Quick answer: MgO9Pb3Sb2 has a room-temperature ML-estimated ion-clamped dielectric constant of 4.76. Quick answer: HgS4Sn3 has a room-temperature ML-estimated ion-clamped dielectric constant of 12.8.